# Surrogate-model predictions for possibly hypothetical materials

Formula	Space group	Method	Minimum plasma frequency [eV]
Zr₂₄Sn₄PtRh₆	Pm	ML-DFT (r2SCAN)	1.46
MgNi₂Ga₄	Immm	ML-DFT (r2SCAN)	4.53
Sr₅Ag₄Nb	P4/mmm	ML-DFT (r2SCAN)	2.20
La18Zr2Si6Pd	P-1	ML-r2SCAN+rVV10	1.27
SrWB	P4/nmm	ML-r2SCAN+rVV10	0.97
Y₄PTiS₂	P2/m	ML-DFT (r2SCAN)	1.60
CaYSc	C2/m	ML-DFT (r2SCAN)	1.21
Ni₃InBi	Pbcm	ML-DFT (r2SCAN)	2.49
VMn5Al4	P4/mmm	ML-DFT (r2SCAN)	3.04
Y₄Ta₃Si₈Pt₂Rh₃	P1	ML-DFT (r2SCAN)	1.78
SNiRhIn	I4̄	ML-DFT (r2SCAN)	2.07
CrW₂Si₃	Pmc2₁	ML-DFT (r2SCAN)	1.74
Sn₁₂Rh₃Ga	Pmmm	ML-DFT (r2SCAN)	3.04
CrCoPt	C2/m	ML-DFT (r2SCAN)	2.49
Cr₂MnGe₆	C222	ML-DFT (r2SCAN)	1.24
Co2NSi2	P-3m1	ML-DFT (r2SCAN)	3.13